Estimated by a model fitted to DFT

With ML-estimated r2SCAN+rVV10, we obtain for a hexagonal NbN (10-12)/hexagonal K3Sb (0001) stack (remark: this method failed a lab check: work of separation) an interface separation energy of 1.2 J/m^2.
Calculations on P-6m2 WN(0001) on P42/mnm MoO2(101) with ML-estimated r2SCAN+rVV10 yield an interface separation energy of 3.7 J/m^2.
Calculations on C2/m TaTe2(20-1) on P63/mmc Ta3AlC2(0001) with ML-estimated r2SCAN+rVV10 yield an interface separation energy of 1.7 J/m^2.
With ML-estimated r2SCAN+rVV10, we obtain for a rhombohedral B6P (10-11)/cubic HfO2 (110) stack an interface separation energy of 1.7 J/m^2.
Calculations on an orthorhombic Y4C5 (010)/trigonal HfSe2 (0001) stack with ML-estimated r2SCAN+rVV10 (remark: this method failed a lab check: work of separation) yield an interface separation energy of 1.4 J/m^2.
Calculations on an orthorhombic InOF (011)/cubic BeS (100) stack with ML-estimated r2SCAN+rVV10 yield an interface separation energy of 2.1 J/m^2.
With ML-estimated r2SCAN+rVV10, we obtain for a face-centered cubic Rh (110)/triclinic Nb2Se9 (010) stack (remark: this method failed a lab check: work of separation) an interface separation energy of 2.6 J/m^2.
With ML-estimated r2SCAN+rVV10, we obtain for Pt3Sn (111) on a NbN (001) substrate (remark: this method has passed no lab check, and failed one on pairs that react) a work of interfacial separation per unit area of 2.4 J/m^2.
With ML-estimated r2SCAN+rVV10, we obtain for a cubic LaRh2 (111)/hexagonal MoP (0001) stack an interface separation energy of 3.6 J/m^2.
Calculations on a cubic ScAl3 (111)/cubic TiN (100) stack with ML-estimated r2SCAN+rVV10 yield an interface separation energy of 1.6 J/m^2.
Calculations on a cubic HfN (100)/face-centered cubic Pt (100) stack with ML-estimated r2SCAN+rVV10 yield an interface separation energy of 4.7 J/m^2.
Calculations on a δ-TaNi3 (010)/cubic NiAl (111) stack with ML-estimated r2SCAN+rVV10 yield an interface separation energy of 4.3 J/m^2.
With ML-estimated r2SCAN+rVV10, we obtain for P-6m2 MoP(10-10) on Fm-3m LuN(100) (remark: this method failed a lab check: work of separation) an interface separation energy of 1.7 J/m^2.
With ML-estimated r2SCAN+rVV10, we obtain for Pm-3m RuAl(100) on P4/nmm SrTiN2(001) (remark: this method failed a lab check: work of separation) an interface separation energy of 2.1 J/m^2.
Calculations on a hexagonal LaZn5 (0001)/hexagonal GaN (10-10) stack with ML-estimated r2SCAN+rVV10 (remark: this method failed a lab check: work of separation) yield an interface separation energy of 2 J/m^2.
Calculations on Pnma Ni2Ge(001) on P-6m2 WC(10-10) with ML-estimated r2SCAN+rVV10 yield an interface separation energy of 4.3 J/m^2.
With ML-estimated r2SCAN+rVV10, we obtain for Pm-3m TbMg(100) on Fd-3m Fe3O4(100) an interface separation energy of 3.7 J/m^2.
With ML-estimated r2SCAN+rVV10, we obtain for W(110) on TiSi-ended Ti5Si3(0001) (Mn5Si3 structure) (remark: this method has passed no lab check, and failed one on pairs that react) a work of interfacial separation per unit area of 4.7 J/m^2.
Calculations on P63/mmc WSe2(0001) on Fddd Ag2SO4(001) with ML-estimated r2SCAN+rVV10 yield an interface separation energy of 0.4 J/m^2.
With ML-estimated r2SCAN+rVV10, we obtain for Pnma PtSi(100) on Pmc21 InGaN2(100) [wurtzite (11-20)] (remark: this method failed a lab check: work of separation) an interface separation energy of 2.6 J/m^2.
With ML-estimated r2SCAN+rVV10, we obtain for a trigonal Sc2C (0001)/cubic CoGa (111) stack an interface separation energy of 3.4 J/m^2.
Calculations on I4/m Ti5Se4(100) on Fm-3m CsH(100) with ML-estimated r2SCAN+rVV10 (remark: this method failed a lab check: work of separation) yield an interface separation energy of 0.5 J/m^2.
With ML-estimated r2SCAN+rVV10, we obtain for a rutile-type RuO2 (100)/orthorhombic CaSnO3 (100) stack (remark: this method failed a lab check: work of separation) an interface separation energy of 2.2 J/m^2.
With ML-estimated r2SCAN+rVV10, we obtain for Sc (0001) on a Li3PO4 (010) substrate (remark: this method failed a lab check: a work of adhesion's change between two substrates) a work of interfacial separation per unit area of 0.9 J/m^2.
With ML-estimated r2SCAN+rVV10, we obtain for Fm-3m Pd(100) on P42/mnm GeO2(101) (remark: this method failed a lab check: work of separation) an interface separation energy of 1.6 J/m^2.
Calculations on Sn (100) on a Ta2C (0001) substrate with ML-estimated r2SCAN+rVV10 (remark: this method has passed no lab check, and failed one on pairs that react) yield a work of interfacial separation per unit area of 3.2 J/m^2.
Calculations on Hf (0001) on a HfSiO4 (100) substrate with ML-estimated r2SCAN+rVV10 (remark: this method failed a lab check: a work of adhesion's change between two substrates) yield a work of interfacial separation per unit area of 1.7 J/m^2.
With ML-estimated r2SCAN+rVV10, we obtain for a tetragonal FePt (001)/chalcopyrite CuInTe2 (001) stack (remark: this method failed a lab check: work of separation) an interface separation energy of 2.1 J/m^2.
With ML-estimated r2SCAN+rVV10, we obtain for an orthorhombic YGe (111)/tetragonal Ti2N (110) stack an interface separation energy of 2.7 J/m^2.
With ML-estimated r2SCAN+rVV10, we obtain for I4/mmm In(110) on P42/mnm Ti2N(110) an interface separation energy of 3.2 J/m^2.
With ML-estimated r2SCAN+rVV10, we obtain for Rh(001) on O-ended PtCoO2(0001) (delafossite structure) (remark: this method has passed no lab check, and failed one on pairs that react) a work of interfacial separation per unit area of 3.2 J/m^2.
With ML-estimated r2SCAN+rVV10, we obtain for Pna21 CdP2(100) on P42/mnm GeO2(100) an interface separation energy of 0.4 J/m^2.